| Crystal | Space group | Case | Functional | Remark | Result |
|---|---|---|---|---|---|
| SnV2I6 (tin vanadium iodide) | R3m | - | ML-r2SCAN+rVV10 | - | bulk modulus B 18 GPa |
| BaRh2Sb2 (barium rhodium antimonide) | P4/nmm | - | ML-DFT (r2SCAN) | - | electrical resistivity at 300 K 47 uOhm cm |
| Cd3TeS2 | Fdd2 | - | ML-r2SCAN and r2SCAN+rVV10 | - | high-frequency dielectric constant 6.3 |
| Tm4S3 (thulium sulfide) | Pm-3m | neutral Tm monovacancy, Tm-rich | ML-DFT (r2SCAN) | - | formation enthalpy 0.5 eV |
| Be on top of 3C-SiC(110) | - | - | ML-r2SCAN with HSE06 band edges | this method failed a lab check | Schottky barrier Φn 0.4 eV |
| BaGe2As2 | P4_2mc | substitutional N on the As site | ML-r2SCAN+rVV10 with HSE06 band edges | further charges may be stable | charge-state transition level (−/0) referenced to the VBM 0.8 eV |
| Sr-Pt-Au compound SrPtAu11 | C2/m | - | ML-DFT (PBEsol) | - | electrical resistivity at 300 K 12 uOhm cm |
| Ga0.875In0.125As/In0.4375Ga0.5625As0.6875P0.3125 heterojunction on GaAs(110) | - | - | ML-HSE06 + SOC | this method failed a lab check | Ec(In0.4375Ga0.5625As0.6875P0.3125) - Ec(In0.125Ga0.875As) 0.0 eV |